Output of a DFT surrogate for possibly hypothetical materials:

[ML-r2SCAN+rVV10 with HSE06 band edges] Ga2AsP(112) [zincblende (110)]/SrSb2O6(11-20): conduction offset (film less substrate) = 0.5 eV
[ML-r2SCAN+rVV10 with HSE06 band edges] SnF4(001)/CuGaSe2(101): conduction offset (film less substrate) = -0.8 eV